CdPdCl6 (R-3); ML-r²SCAN (remark: without LO-TO splitting); ω_max(Γ) 337 1/cm
Zr2GaFe3Sb3Ir2 (I4/mmm); ML-r²SCAN (remark: without LO-TO splitting); ω_max(Γ) 262 1/cm
Cs2Hf3Zr3Tl2O16 (P2_1/m); ML-r2SCAN0 (remark: without LO-TO splitting); ω_max(Γ) 829 1/cm
Y11CuGa20O48 (C2); ML-r²SCAN (remark: without LO-TO splitting); ω_max(Γ) 737 1/cm